Surrogate-model predictions

When the Ag_Hf substitutional defect as a nearest neighbour of Mo substituting for Hf in HfO2 (Pca21) is calculated with ML-HSE06 (remark: shallow levels aren't counted), the thermodynamic charge transition level (-1/-2) from the valence band is 3.33 eV.
When a nearest-neighbor pair of a Cr atom at an interstitial site and substitutional Ti on the In sublattice in bixbyite In2O3 is calculated with ML-estimated HSE06, the reaction energy gain for Ti_In(+1) + Cr_i(+1) → Ti_In–Cr_i(+2) is -0.18 eV.
When interstitially diffusing Zr, q = +4 in SnO (P4/nmm) (tetragonal) is calculated with ML-r2SCAN, the activation energy for migration is 1.24 eV.
We ran surrogate HSE06 on the nearest-neighbour pair of Mn at a site normally held by Al and Ca occupying one Al site in wurtzite AlN (remark: shallow levels aren't counted) and found that its +1/0 thermodynamic level (from VBM) is 1.17 eV.
We ran estimated HSE06 on a vacancy of Si next to interstitial F in low quartz (SiO2) and found that its binding energy at E_F = mid-gap is 1.7 eV.
When the interstitial C atom in charge state +4 in tetragonal ZrO2 is calculated with estimated HSE06, the kinetic barrier to long-range diffusion is 1.5 eV.
When the Mn_Mo-Ti_Mo pair in molybdenite (MoS2) (P63/mmc) is calculated with ML-HSE06, the binding energy (positive if they attract) (between neutral defects) is 0.7 eV.
When the Bi interstitial, q = +5 in wurtzite ZnO is calculated with surrogate HSE06, the kinetic barrier to long-range diffusion is 1.99 eV.